- non-crystalline H₁₄N₁₁Si₇₅ (2.346 g/cm3): ML-r2SCAN+rVV10 (remark: a learned potential made the glass; the potential biases the coordination) mean coordination 4
- non-crystalline Se₇₂Bi₂₂As₆: ML-r2SCAN+rVV10 (remark: a learned potential made the glass) mean coordination 3
- non-crystalline B₇₉H₂₁ (1.881 g/cm3): ML-r2SCAN+rVV10 (remark: a learned potential made the glass; the potential biases the coordination) mean coordination 6
- non-crystalline Te₇₁Zn₂₁Sb₄S₄: ML-r2SCAN+rVV10 (remark: a learned potential made the glass) mean coordination 3
- non-crystalline S₄₃Ge₄₀Sn₁₇: ML-r2SCAN+rVV10 (remark: a learned potential made the glass) mean coordination 3
- a-Fe₆₈Ti₁₇Zr₉Hf₆: ML-DFT-r2SCAN (remark: a learned potential made the glass) mean coordination 12
- a-Co₆₁P₁₅Nb₁₂Zr₁₂: ML-DFT-r2SCAN (remark: a learned potential made the glass) mean coordination 12
- a-Zr₆₆Al₃₄: ML-DFT-r2SCAN (remark: a learned potential made the glass) mean coordination 12
- amorphous Co71Au20N9: ML-DFT-r2SCAN (remark: a learned potential made the glass) mean coordination 11
- amorphous Sb19Te59Se22: ML-r2SCAN+rVV10 (remark: a learned potential made the glass) mean coordination 2
- amorphous C47N24Si29 at 2.467 g/cm³: ML-r2SCAN+rVV10 (remark: a learned potential made the glass; the potential biases the coordination) mean coordination 3
- non-crystalline Ge₂₅Se₅₀Si₂₅: ML-r2SCAN+rVV10 (remark: a learned potential made the glass) mean coordination 3
- non-crystalline Te₅₀S₂₉In₂₁: ML-r2SCAN+rVV10 (remark: a learned potential made the glass) mean coordination 3
- amorphous Co63Si15Hf11B11: ML-DFT-r2SCAN (remark: a learned potential made the glass) mean coordination 12
- non-crystalline C₅₁H₄₉ (2.514 g/cm3): ML-r2SCAN+rVV10 (remark: a learned potential made the glass; the potential biases the coordination) mean coordination 4
- non-crystalline Se₅₄Te₃₃P₁₃: ML-r2SCAN+rVV10 (remark: a learned potential made the glass) mean coordination 2
- non-crystalline Se₅₂Te₃₁Ge₁₇: ML-r2SCAN+rVV10 (remark: a learned potential made the glass) mean coordination 2
- a-Fe₇₄B₁₄Si₁₂: ML-DFT-r2SCAN (remark: a learned potential made the glass) mean coordination 12
- a-Co₆₂Y₂₉B₉: ML-DFT-r2SCAN (remark: a learned potential made the glass) mean coordination 11
- non-crystalline Si₃₉Nb₂₅H₂₅N₁₁ (2.450 g/cm3): ML-r2SCAN+rVV10 (remark: a learned potential made the glass; the potential biases the coordination) mean coordination 5
- amorphous Ge13Se57Te30: ML-r2SCAN+rVV10 (remark: a learned potential made the glass) mean coordination 2
- non-crystalline B₇₃N₂₇ (2.935 g/cm3): ML-r2SCAN+rVV10 (remark: a learned potential made the glass; the potential biases the coordination) mean coordination 5
- non-crystalline Se₄₈As₂₇Ga₂₅: ML-r2SCAN+rVV10 (remark: a learned potential made the glass) mean coordination 3
- non-crystalline Te₇₉Ge₁₄Se₇: ML-r2SCAN+rVV10 (remark: a learned potential made the glass) mean coordination 2